Predictions of a model fitted to DFT for real and hypothetical materials (not first-principles results):

ML-r2SCAN+rVV10 with HSE06 band edges predicts that the Ta₃N₅ (001) (Cmcm)/K₂Pt (110) (Fm3̄m) heterointerface has a conduction band offset of the film with respect to the substrate of 0.10 eV.
ML-r2SCAN+rVV10 with HSE06 band edges predicts that F-43m AlSb(110) on R-3 BaSnF6(11-20) has a conduction band offset of the film with respect to the substrate of 0.25 eV.
ML-r2SCAN+rVV10 with HSE06 band edges gives the BaCu₂Se₂ (001) (Pnma)/ScPdSb (110) (F4̄3m) heterointerface a conduction band offset of the film with respect to the substrate of 0.37 eV.
ML-r2SCAN+rVV10 with HSE06 band edges predicts that C2/m BaBiO3(111) on I-4 Cu2ZnSnS4(100) has a conduction band offset of the film with respect to the substrate of -0.74 eV.
ML-r2SCAN+rVV10 with HSE06 band edges gives Pa-3 SrN2O6(111) on R-3m RbLuSe2(0001) a conduction band offset of the film with respect to the substrate of -2.17 eV.
ML-r2SCAN+rVV10 with HSE06 band edges gives P-3m1 SrMg2Bi2(0001) on C2/m As2Te3(001) a conduction band offset of the film with respect to the substrate of 0.82 eV.
ML-r2SCAN+rVV10 with HSE06 band edges predicts that the KF (100) (Fm3̄m)/WO₃ (001) (P4/nmm) heterointerface has a conduction band offset of the film with respect to the substrate of 5.98 eV.
ML-r2SCAN+rVV10 with HSE06 band edges gives the SrHBr (001) (P4/nmm)/PbCl₂ (100) (Pnma) heterointerface a conduction band offset of the film with respect to the substrate of 1.99 eV.
ML-r2SCAN+rVV10 with HSE06 band edges predicts that the BP (110) (F4̄3m)/MgTiO₃ (0001) (R3̄) heterointerface has a conduction band offset of the film with respect to the substrate of -2.43 eV.
ML-r2SCAN+rVV10 with HSE06 band edges gives the SnO₂ (101) (P4₂/mnm)/Sb₂Te₂Se (0001) (R3̄m) heterointerface a conduction band offset of the film with respect to the substrate of -0.30 eV.
ML-r2SCAN+rVV10 with HSE06 band edges predicts that the Ca₃BiN (100) (Pm3̄m)/Sr₃BiN (110) (Pm3̄m) heterointerface has a conduction band offset of the film with respect to the substrate of 0.30 eV.
ML-r2SCAN+rVV10 with HSE06 band edges predicts that the Th₃N₄ (0001) (R3̄m)/Al₂O₃ (112̄3) (R3̄c) heterointerface has a conduction band offset of the film with respect to the substrate of -3.38 eV.
ML-r2SCAN+rVV10 with HSE06 band edges predicts that the BiTaO₄ (110) (Pnna)/GaS (0001) (P6₃/mmc) heterointerface has a conduction band offset of the film with respect to the substrate of 0.65 eV.
ML-r2SCAN+rVV10 with HSE06 band edges predicts that the CdCN₂ (011̄2) (R3̄m)/Ba₂ZnAs₂ (010) (Ibam) heterointerface has a conduction band offset of the film with respect to the substrate of 0.81 eV.
ML-r2SCAN+rVV10 with HSE06 band edges predicts that the Mg₂GeO₄ (111) (Fd3̄m)/CdF₂ (101) (P4₂/mnm) heterointerface has a conduction band offset of the film with respect to the substrate of 1.92 eV.
ML-r2SCAN+rVV10 with HSE06 band edges gives the GaS (0001) (P6₃/mmc)/Si₃Ge (110) (P4̄m2) [diamond structure (100)] heterointerface a conduction band offset of the film with respect to the substrate of 0.25 eV.